Output of a DFT surrogate for materials that may not exist

orthorhombic NbVAl [Imma], (1 2 1) slab by ML-r2SCAN meta-GGA => surface energy γ 2.38 J m-2
cubic ScAuSn(110)/rock-salt LiF(100) interface by ML-r2SCAN+rVV10 with HSE06 band edges => ΔE_v (ScAuSn relative to LiF) 6.72 eV
orthorhombic Ba3Li2GeTe4O2 [Pmmm], (2 1 2) slab, from the bulk band edges by ML-HSE06 hybrid DFT => valence band maximum below the vacuum level 4.65 eV
non-crystalline Sc67N33 (2.795 g/cm3) by ML-r2SCAN+rVV10 (remark: a learned potential made the glass) => E_form -1.09 eV/atom
largely disordered Tl3Mg on amorphous Al2O3 by ML-r2SCAN meta-GGA (remark: a learned potential made the glass; this method failed a lab check) => effective metal work function 3.62 eV
ZrB2C [Cmcm], (110) surface by ML-r2SCAN meta-GGA => surface energy γ 2.33 J m-2
crystalline TiN on top of a-Al2O3, interfacial oxygen 7 nm⁻² by ML-r2SCAN meta-GGA (remark: a learned potential made the glass; this method failed a lab check) => effective metal work function 5.85 eV
non-crystalline La0.87In0.13O1.147N0.235 by ML-r2SCAN+rVV10 (remark: a learned potential made the glass) => elastic modulus (E) 74 GPa
non-crystalline Al0.42P0.29Si0.29O1.383N0.368 by ML-r2SCAN+rVV10 (remark: a learned potential made the glass) => density 2.74 g/cm³
orthorhombic KRbZrS3 [Cmcm], neutral sulfur monovacancy, sulfur-rich environment by ML-r2SCAN+rVV10 => formation energy E_f 4.19 eV
P63/mmc Ta4AlC3(0001) on I41/amd ThCl4(101) by ML-r2SCAN+rVV10 with HSE06 band edges (remark: this method failed a lab check) => barrier height Φ_Bn 0.98 eV
orthorhombic GdGaZrO5 [Pbam] by ML-r2SCAN+U => modulus of elasticity in shear 79 GPa
Ca3Al [Pnma] by ML-r2SCAN meta-GGA => bulk elastic modulus 24.2 GPa
non-crystalline Ga13Ge24Si3Se60 by ML-r2SCAN+rVV10 (remark: a learned potential made the glass) => density 4.40 g/cm³
orthorhombic YMn3Zn3Se8 [Pbam], silicon on the selenium site by ML-r2SCAN+rVV10 with HSE06 band edges (remark: further charges may be stable) => (+/0) level relative to the valence band maximum 0.45 eV
Ce2BeTl2Hg3Br16 [I222] by ML-r2SCAN+U => conduction-band effective mass 18.6 m₀